All values below are estimates from a machine-learned model of what the named method would give, not calculations or measurements. Some random noise has been added.

Within estimated HSE06, the association energy (energy released on pairing, with all species neutral) for the nearest-neighbour configuration of one Ni atom in an interstitial position and a single La atom replacing Ti in TiO2 (I41/amd) comes to 3.8 eV.
Going by estimated HSE06, the neutral-pair binding energy for the 1NN complex of an extra Nb atom between lattice sites with the Cr_i defect in InGaZnO4 should be about 1.1 eV.
Estimated pair binding energy (energy of the isolated neutral defects minus that of the neutral pair) for Na occupying one Si site and C at a site normally held by Si side by side in SiGe, ordered as zinc blende (the real alloy is random) (estimated HSE06): 0.3 eV.
In this work, the work of separation after relaxation for an overlayer of CuAu(101) on B-ended NbB2(0001) (aluminium diboride structure) with 11.0 atoms of Cl per square nanometre at the buried interface (remark: this method has passed no lab check, and failed one on pairs that react) at the estimated r2SCAN+rVV10 level is 1.3 J/m².
The estimated HSE06 data give the pairing energy (isolated neutral defects minus neutral pair, positive if bound) for zinc-blende CdTe containing Hf at an interstitial site and the Ge_Cd substitutional defect as nearest neighbours as about 1.30 eV.
